β-Ga$_{2}$O$_{3}$/β-AlIn$_{0.25}$Ga$_{0.75}$O$_{3}$, coherently strained to (001)-oriented β-AlGaO$_{3}$ was studied in an ML model of a dielectric-dependent hybrid with spin–orbit coupling (remark: this method failed a lab check), where its hole barrier from the first layer into the second equals 0.09 eV.